compound & method & remark & ideal work of separation [J m⁻²] \\
\hline
two-layer TiSeTe & ML-r2SCAN+rVV10 & this method failed a lab check & 0.338 \\